These calculated values have been blurred a little, so none is exact.

Question: For diffusion of sulfur-site selenium via sulfur vacancies in bulk 2H-moly disulfide (net charge 0) (remark: At the highest saddle the closed shell isn't the lowest electronic state; If the spin changes on the way, to 2 unpaired electrons, the barrier in r2SCAN could be as low as 2.49 eV; If the spin changes on the way, to 2 unpaired electrons, the barrier in HSE06 could be as low as 2.41 eV), what is the energy barrier for migration within the (0 0 1) plane in approximate HSE06 hybrid DFT? Answer: 2.97 eV.
Approximate r2SCAN meta-GGA puts the migration energy (E_m) for three-dimensional transport for diffusion of arsenic-site tellurium via arsenic vacancies in GaAs (gallium monoarsenide) (doubly positive) (remark: The guest and the vacancy have formal charges of one sign, so they may repel, and be kept together only by the definition; The lowest form's or the saddle's largest moves, in the smaller cell and then in HSE06, add up to over 0.8 Å, so HSE06's value is less sure) at about 3.0 eV.
In this work, the migration energy (E_m) for three-dimensional transport for diffusion of indium-site magnesium via indium vacancies in InP (indium monophosphide) (net charge -4) (remark: The guest and the vacancy have formal charges of one sign, so they may repel, and be kept together only by the definition; In r2SCAN a form with the empty site further from the guest, or the host further rearranged, lies up to 0.2 eV below the lowest compact form) at the approximate HSE06 hybrid DFT level is 1.34 eV.
For Taᵢ diffusion in bixbyite scandium sesquioxide (doubly positive, unpaired electrons: 3) (remark: If the spin changes on the way, to 1 unpaired electrons, the barrier in r2SCAN could be as low as 2.02 eV; If the spin changes on the way, to 1 unpaired electrons, the barrier in HSE06 could be as low as 2.12 eV), the migration energy (E_m) for three-dimensional transport expected from approximate HSE06 hybrid DFT is about 2.33 eV.
The migration energy (E_m) for three-dimensional transport for Agᵢ diffusion in zinc-blende boron monoarsenide (singly positive), according to approximate r2SCAN meta-GGA, is 1.1 eV.
Property: migration energy (E_m) for three-dimensional transport; system: Tiᵢ diffusion in bixbyite yttrium sesquioxide (net charge +4) (remark: r2SCAN's barrier changed by -0.51 eV from the smaller supercell to the larger, so it may not be converged in the cell's size); approximate HSE06 hybrid DFT value: about 1.8 eV.
Approximate r2SCAN meta-GGA | diffusion of oxygen-site fluorine via oxygen vacancies in rutile tin(IV) oxide (singly positive) (remark: The lowest form has the vacancy as far from the guest as the definition allows, so they may repel, and be kept together only by the definition; In r2SCAN, at the highest saddle, a mostly filled level lies 0.13 eV above the host's conduction edge, so with that method's gap the defect may not hold this charge there) | migration energy (E_m) for three-dimensional transport | 2.70 eV
The approximate r2SCAN meta-GGA prediction for the migration energy (E_m) for three-dimensional transport of Fᵢ diffusion in Si (elemental silicon) (singly positive) (remark: At the lowest form or the saddle a carrier is only weakly bound, and spreads over much of the supercell) is 1.9 eV.
For the E_m along [0 1 0] for Br migration by the interstitial mechanism in InGaZnO4 (P2/m, ordered crystalline, charge -1) (remark: r2SCAN's barrier changed by -0.40 eV from the smaller supercell to the larger, so it may not be converged in the cell's size; In r2SCAN another form that isn't compact lies up to 0.2 eV below the one that the barrier counts from), the approximate HSE06 hybrid DFT value is 0.92 eV.
What does approximate r2SCAN meta-GGA give for the E_m along [0 0 1] of Caᵢ diffusion in rutile titanium(IV) oxide (doubly positive) (remark: The test that the top is a first-order saddle didn't settle)? 1.41 eV.
